Machine-learning estimates, not calculations

monoclinic ZrO2 (space group P21/c), interstitial C next to interstitial O by ML-HSE06 → complex binding energy for neutral pair from neutral constituents (positive = bound) 2.63 eV
monoclinic gallium oxide, V_Ga-Mo_Ga associate by surrogate HSE06 → complex binding energy for (Mo_Ga-V_Ga)²⁻ from Mo_Ga⁺ + V_Ga³⁻ (positive = bound) 1.54 eV
monoclinic HfO2 (space group P21/c), P on O's site next to Sn on Hf's site by ML-predicted HSE06 → complex binding energy for (P_O-Sn_Hf)³⁺ from P_O³⁺ + Sn_Hf⁰ (positive = bound) 0.87 eV
hexagonal boron nitride, Ge_B-Ba_B associate by ML-predicted HSE06 → complex binding energy for (Ba_B-Ge_B)⁰ from Ba_B⁻ + Ge_B⁺ (positive = bound) 1.35 eV
MgO (space group Fm-3m), vacancy of O next to interstitial vanadium (V, which isn't a vacancy) by estimated HSE06 → complex binding energy for neutral pair from neutral constituents (positive = bound) 1.21 eV
wurtzite zinc oxide (space group #186), Ti_Zn-Mg_Zn associate by ML-predicted HSE06 → complex binding energy for (Mg_Zn-Ti_Zn)⁺ from Mg_Zn⁰ + Ti_Zn⁺ (positive = bound) -0.01 eV
alpha-alumina (space group #167), V_Al-V_Al associate by ML-HSE06 → complex binding energy for (V_Al-V_Al)⁻ from V_Al⁻ + V_Al⁰ (positive = bound) 1.37 eV
4H-silicon carbide, V_Si-W_Si associate by ML-estimated HSE06 → complex binding energy for (W_Si-V_Si)⁺ from W_Si⁺ + V_Si⁰ (positive = bound) 1.6 eV